Estimates for ideal, clean interfaces

[ML-r2SCAN+rVV10] TiN(001) on BaF2(111) (fluorite structure) (remark: this method failed a lab check: a work of adhesion's change between two substrates): interfacial cleavage energy = 0.64 J/m^2
[ML-r2SCAN+rVV10] TiAl(001) [P4/mmm]/Cu2CdGeSe4(001) [I-42m] junction (remark: this method failed a lab check: work of separation): work of separation (WoS) = 3.45 J/m^2
[ML-r2SCAN+rVV10] R-3m RbLaO2(10-14) on C2221 Y3TaO7(010): work of separation (WoS) = 0.86 J/m^2
[ML-r2SCAN+rVV10] Cmcm LaRh(010) on Pm-3n Nb3Ge(100): work of separation (WoS) = 2.47 J/m^2
[ML-r2SCAN+rVV10] Pm-3m VRh3(110) on R-3m Ti5Al2C3(0001): work of separation (WoS) = 5.24 J/m^2
[ML-r2SCAN+rVV10] Mo2N(101) [I4_1/amd]/Mg(10-11) [P6_3/mmc] junction: work of separation (WoS) = 3.12 J/m^2
[ML-r2SCAN+rVV10] Pm-3m NbRh3(100) on Pnma YScO3(100) (remark: this method failed a lab check: work of separation): work of separation (WoS) = 2.1 J/m^2
[ML-r2SCAN+rVV10] IrO2(110) [P4_2/mnm]/BaAgP(0001) [P6_3/mmc] junction (remark: this method failed a lab check: work of separation): work of separation (WoS) = 1.51 J/m^2
[ML-r2SCAN+rVV10] Ba4As2O(110) [I4/mmm]/SrBr2(110) [P4/n] junction: work of separation (WoS) = 0.65 J/m^2
[ML-r2SCAN+rVV10] TiTe2(0001) [P-3m1]/DyH2(111) [Fm-3m] junction: work of separation (WoS) = 1.31 J/m^2